Approximate values from a learned model.

1. Sc4TaAl12Ga2W2 (P1), (100) surface: ML-r2SCAN vacuum work function 4.14 eV
2. MgAuIr2 (Imm2): ML-r2SCAN intrinsic resistivity at 300 K 10.9 μΩ-cm
3. melt-quenched amorphous Al–Hf–Sr–Zr–O (16.8 at.% Al, 12.6 at.% Hf, 6.1 at.% Sr, 2.7 at.% Zr and 61.8 at.% O): ML-r2SCAN (remark: a learned potential made the glass) DC dielectric constant 13.4
4. amorphous B44Si32Ti24 oxide: ML-r2SCAN+rVV10 (remark: a learned potential made the glass) modulus of elasticity 47.6 GPa